These calculated values have been blurred a little, so none is exact

Task: estimate the approximate HSE06 hybrid DFT result for interstitial H next to interstitial O in cubic Y2O3 [Ia-3].
Answer: charge-state transition level (+/−) under the CBM 3.61 eV

Task: estimate the approximate HSE06 hybrid DFT result for a pair made of a W substitutional on Hf and a Sc substitutional on Hf in m-HfO₂.
Answer: donor ionization energy (+/0) 2.79 eV